Machine-learning estimates, not calculations

crystal & space group & system & functional & result \\
\hline
germanium & - & Sb_Ge-Ni_i complex & surrogate HSE06 & binding energy associated with Sb_Ge(+1) + Ni_i(0) → Sb_Ge–Ni_i(+1) -0.07 eV \\
zircon, ZrSiO4 & - & B on Si's site next to Cd on Si's site & estimated HSE06 & binding energy (Fermi level at mid-gap) -0.35 eV \\
wurtzite GaN & - & Cl on N's site next to a vacancy of Ga & ML-estimated HSE06 & neutral complex dissociation energy 6.89 eV \\
rhombohedral LaAlO3 & R-3c & nearest-neighbor pair of Sr substituting for Al and Na substituting for La & ML-predicted HSE06 & binding energy (positive if they attract) (Na_La(-2) + Sr_Al(-1) → Na_La–Sr_Al(-3)) 0.04 eV \\
4H-SiC & - & extra K atom between lattice sites immediately neighbouring Ga on the Si sublattice & ML-HSE06 & pair binding energy at total charge 0 0.68 eV \\
β-Ga2O3 & - & complex of In in place of one Ga atom and an extra, interstitial Fe atom & surrogate HSE06 & neutral binding energy 0.07 eV \\
alpha-quartz SiO2 & P3221 & Fe occupying one Si site immediately neighbouring the Li-on-Si substitution & ML-predicted HSE06 & energy lowering upon pairing, Fe_Si(+1) + Li_Si(+1) → Fe_Si–Li_Si(+2) 0.76 eV \\
zinc-blende GaP & - & Zn on Ga's site next to interstitial Fe & surrogate HSE06 & defect-pair binding energy for Zn_Ga(-1) + Fe_i(+1) → Zn_Ga–Fe_i(0) 0.59 eV \\
CuAu-I ordered InGaAs2 & P-4m2 & P on Ga's site next to Se on As's site, an ordered alloy & ML-HSE06 & binding energy (positive if they attract) (P_Ga(0) + Se_As(+1) → P_Ga–Se_As(+1)) 0.59 eV \\
α-quartz GeO2 & P3121 & Ba on Ge's site next to Ga on Ge's site & ML-HSE06 & charge-conserving binding energy for Ba_Ge(-2) + Ga_Ge(-1) → Ba_Ge–Ga_Ge(-3) -1.17 eV \\
α-SnO & - & Si on the Sn sublattice and the Na_Sn substitutional defect on neighbouring sites & ML-estimated HSE06 & binding energy, neutral complex from neutral partners 0.3 eV \\
beta-Si3N4 & P63/m & 1NN complex of substitutional Mg on the Si site with substitutional Na on the Si site & surrogate HSE06 & energy lowering upon pairing, Mg_Si(0) + Na_Si(+1) → Mg_Si–Na_Si(+1) 2.02 eV \\
diamond cubic Si & Fd-3m & Ga-on-Si substitution directly beside Ti on the Si sublattice & estimated HSE06 & neutral complex dissociation energy 0.41 eV \\
hexagonal La2O3 & P-3m1 & Ba_La-Li_i complex & ML-HSE06 & binding energy (positive if they attract) (Ba_La(0) + Li_i(+1) → Ba_La–Li_i(+1)) 0.19 eV \\
zinc-blende GaAs & - & Al on Ga's site next to Al on Ga's site & ML-estimated HSE06 & pair binding energy for a Fermi level at the valence band's top -0.04 eV \\
α-Al2O3 & - & Y on Al's site next to interstitial H & ML-predicted HSE06 & E_B (neutral) 0.13 eV \\
bulk hexagonal BN & - & Ti_B substitutional defect adjacent to B occupying one N site & ML-HSE06 & binding energy, neutral complex from neutral partners 1.75 eV \\
monoclinic HfO2 & - & La in place of one Hf atom paired with a F interstitial & ML-HSE06 & stabilization energy of the pair in La_Hf(0) + F_i(+1) → La_Hf–F_i(+1) 1.68 eV \\
InGaZnO4 & P2/m & complex of the H_i defect and the Se-on-O substitution at nearest-neighbour separation, an ordered alloy & estimated HSE06 & binding energy (positive if they attract) (Se_O(+2) + H_i(+1) → Se_O–H_i(+3)) -0.49 eV \\
zinc-blende ZnS & - & nearest-neighbour pair of the Be_i defect and a single Be interstitial & ML-HSE06 & binding energy (positive if they attract) (Be_i(+2) + Be_i(+2) → Be_i–Be_i(+4)) -1.57 eV \\
tungstenite (WS2) & P63/mmc & nearest-neighbour configuration of the Si-on-W substitution and the Mn-on-W substitution & ML-predicted HSE06 & binding energy (attraction positive) for Mn_W(+1) + Si_W(-1) → Mn_W–Si_W(0) 0.49 eV \\
2H-MoS2 & P63/mmc & Cl_S-N_i pair & estimated HSE06 & binding energy for Cl_S(0) + N_i(-1) → Cl_S–N_i(-1) 0.51 eV \\
wurtzite AlN & P63mc & vacant nitrogen site next to a nitrogen vacancy & ML-HSE06 & binding energy associated with v_N(+2) + v_N(+2) → v_N–v_N(+4) -1.09 eV \\
HfZrO4 & Pc & single La atom replacing Hf as a nearest neighbour of As substituting for Hf, an ordered alloy & ML-HSE06 & binding energy (positive if they attract) (As_Hf(+1) + La_Hf(0) → As_Hf–La_Hf(+1)) 0.56 eV \\
rutile SnO2 & - & Cd on Sn's site next to interstitial Cu & surrogate HSE06 & binding energy with pair and constituents neutral 4.78 eV \\
bixbyite Y2O3 & - & Si_Y-N_i pair & ML-predicted HSE06 & binding energy (positive if they attract) (Si_Y(+1) + N_i(0) → Si_Y–N_i(+1)) 1.22 eV \\
Cu2O & Pn-3m & one Sc atom in place of a host Cu atom with In occupying one Cu site as its nearest neighbour & ML-estimated HSE06 & binding energy (positive if they attract) (Fermi level at mid-gap) -0.03 eV \\
bixbyite In2O3 & - & nearest-neighbour configuration of Be on the In sublattice and one Lu atom in place of a host In atom & ML-estimated HSE06 & neutral binding energy 0.24 eV \\
zinc-blende AlAs & - & Ga_Al-Te_As pair & ML-predicted HSE06 & binding energy of the pair in charge state +1 0.08 eV \\
tetragonal SrTiO3 & - & Ge on Ti's site next to a vacancy of O & surrogate HSE06 & binding energy (positive if they attract) (Ge_Ti(0) + v_O(+2) → Ge_Ti–v_O(+2)) 0.07 eV \\
diamond & - & Sn on C's site next to interstitial Mn & ML-predicted HSE06 & charge-neutral pair binding energy 0.88 eV \\